Surrogate-model predictions

At the ML-estimated r2SCAN+rVV10 level, Pt(111) deposited on VB(111) (remark: this method has passed no lab check, and failed one on pairs that react) shows a work of separation of 4.87 J/m².
According to ML-estimated r2SCAN+rVV10, P4/mmm FeNi(100) on I-42m Cu2ZnGeS4(110) (remark: this method failed a lab check: work of separation) has a work of separation of 1.9 J/m².
At the ML-estimated r2SCAN+rVV10 level, tetragonal Co₂B(211) covered by cubic LaNi₂(100) shows a work of separation of 3.57 J/m².
At the ML-estimated r2SCAN+rVV10 level, rhombohedral RbIO₃(112̄0) covered by cubic LaRu₂(110) (remark: this method failed a lab check: work of separation) shows a work of separation of 3.01 J/m².
At the ML-estimated r2SCAN+rVV10 level, rhombohedral Ni₃C(011̄2) covered by tetragonal RuO₂(100) shows a work of separation of 2.55 J/m².
According to ML-estimated r2SCAN+rVV10, cubic LuNiSb(100) covered by cubic Ni(100) (remark: this method failed a lab check: work of separation) has a work of separation of 2.76 J/m².
At the ML-estimated r2SCAN+rVV10 level, rhombohedral SnSb₂Te₄(0001) covered by rhombohedral Bi₂Te₃(0001) shows a work of separation of 0.3 J/m².
At the ML-estimated r2SCAN+rVV10 level, orthorhombic Ca₃AsN(100) covered by cubic CuAu₃(110) (remark: this method failed a lab check: work of separation) shows a work of separation of 2.09 J/m².
At the ML-estimated r2SCAN+rVV10 level, I-4 Ni3P(110) on Pm-3m TmIn3(100) shows a work of separation of 2.46 J/m².
According to ML-estimated r2SCAN+rVV10, tetragonal TaNi₂(001) covered by hexagonal Hf₅Ge₃(101̄0) has a work of separation of 4.63 J/m².
According to ML-estimated r2SCAN+rVV10, Fd-3m LaNi2(110) on Pm-3m YB6(110) has a work of separation of 3.57 J/m².
At the ML-estimated r2SCAN+rVV10 level, trigonal CaMg₂Sb₂(101̄1) covered by TiO₂(101) [P4₂/mnm] shows a work of separation of 0.93 J/m².
According to ML-estimated r2SCAN+rVV10, cubic ZnS(100) covered by tetragonal Dy₂O₂Te(102) has a work of separation of 0.91 J/m².
According to ML-estimated r2SCAN+rVV10, orthorhombic LiC(101) covered by tetragonal LaCuOSe(102) has a work of separation of 0.86 J/m².
At the ML-estimated r2SCAN+rVV10 level, cubic HfO₂(110) covered by cubic LiAlSi(110) shows a work of separation of 1.37 J/m².
At the ML-estimated r2SCAN+rVV10 level, F-43m GaN(110) on Fd-3m Si(100) shows a work of separation of 2.4 J/m².
According to ML-estimated r2SCAN+rVV10, P6/mmm BaAg5(0001) on P42/mnm RuIn3(001) (remark: this method failed a lab check: work of separation) has a work of separation of 1.7 J/m².
According to ML-estimated r2SCAN+rVV10, hexagonal MoC(112̄0) covered by cubic RuAl(100) has a work of separation of 5.19 J/m².
At the ML-estimated r2SCAN+rVV10 level, hexagonal V₂AlC(0001) covered by cubic HfC(100) shows a work of separation of 3.94 J/m².
At the ML-estimated r2SCAN+rVV10 level, hexagonal Ru(0001) covered by monoclinic TaSb₂(201̄) shows a work of separation of 2.87 J/m².
According to ML-estimated r2SCAN+rVV10, trigonal Sb₂Te(0001) covered by cubic Pd₁₃Te₃(111) has a work of separation of 1.99 J/m².
According to ML-estimated r2SCAN+rVV10, P4mm BaTiO3(110) on Pnma SrY2O4(001) has a work of separation of 1.78 J/m².
At the ML-estimated r2SCAN+rVV10 level, monoclinic Nb₆C₅(110) covered by tetragonal V₃S(110) shows a work of separation of 3.75 J/m².
At the ML-estimated r2SCAN+rVV10 level, orthorhombic CsS(101) covered by hexagonal Ti₅Si₃(101̄0) (remark: this method failed a lab check: work of separation) shows a work of separation of 2.23 J/m².
According to ML-estimated r2SCAN+rVV10, orthorhombic ZnAs(001) covered by hexagonal Ti(101̄0) (remark: this method failed a lab check: work of separation) has a work of separation of 3.06 J/m².
At the ML-estimated r2SCAN+rVV10 level, Pm-3m Cu3Au(111) on R-3m B6O(10-11) (remark: this method failed a lab check: work of separation) shows a work of separation of 2.84 J/m².
According to ML-estimated r2SCAN+rVV10, Pnnm Pd2B(010) on Pm-3m Ti3AlC(100) has a work of separation of 3.22 J/m².
According to ML-estimated r2SCAN+rVV10, Mo(110) deposited on GaN(112̄0) (remark: this method failed its lab check) has a work of separation of 2.97 J/m².
At the ML-estimated r2SCAN+rVV10 level, cubic C(100) covered by monoclinic ZnAs₂(100) shows a work of separation of 2.13 J/m².
At the ML-estimated r2SCAN+rVV10 level, tetragonal MnIr(112) covered by cubic LaMg₃(100) shows a work of separation of 3.15 J/m².
At the ML-estimated r2SCAN+rVV10 level, tetragonal Bi₂O₂Te(101) covered by cubic ThO₂(111) shows a work of separation of 0.51 J/m².
At the ML-estimated r2SCAN+rVV10 level, cubic PtAl(110) covered by cubic NiAl(110) shows a work of separation of 3.12 J/m².